Neural-network predictions for real and hypothetical materials (not simulated directly).

| compound | functional | remark | n-type Schottky barrier height [eV] |
|---|---|---|---|
| Pt5Ga3 on Si(110) | ML-r2SCAN with HSE06 band edges | this method failed a lab check | 0.70 |
| BeCu deposited on indium phosphide (001) | ML-r2SCAN with HSE06 band edges | this method failed a lab check | 0.33 |
| Pt3In deposited on c-BN(110) | ML-r2SCAN with HSE06 band edges | this method failed a lab check | 2.76 |
| TiCu2Al deposited on zinc oxide (000-1) | ML-r2SCAN with HSE06 band edges | this method failed a lab check | 0.21 |